{"compound": "BaSiO3 (10-17)", "space_group": "R-3c", "system": "from the bulk band edges", "method": "ML-r2SCAN", "ionisation energy [eV]": 5.66}
{"compound": "Zr14Co13", "space_group": "Pm-3m", "system": "neutral Zr vacancy, Zr-rich", "method": "ML-r2SCAN", "defect formation enthalpy ΔHf [eV]": 2.13}
{"compound": "Mn3Al24Co20Ni", "space_group": "P2_1", "method": "ML-r2SCAN", "unscreened plasma frequency [eV]": 2.33}
{"compound": "NaTaO3 (111)", "space_group": "Pm-3m", "method": "ML-r2SCAN", "ionisation energy [eV]": 6.40}